Estimates, from a fitted model

For each compound: ML-estimated Poisson's ratio; ML-estimated total thermal conductivity [W/(cm K)]; ML-estimated Debye θ [kelvins]
NaAlZnSe3 is 0.30 0.0123 220
V2Zr3 is 0.39 0.097 200
CeB2 is 0.19 0.318 550
Zr3Si0.19Ge0.81C2 is 0.22 0.244 560
Al2ZnPt3 is 0.32 0.385 320
Al5Si3 is 0.29 0.465 460
orthorhombic La3NbS7 [Pnma, orthorhombic] is 0.27 0.0083 290
H3Sr3Ni4N4 is 0.28 0.202 370
BaLa2Te4 is 0.28 0.0091 180
Mg2GaS2N is 0.29 0.0500 430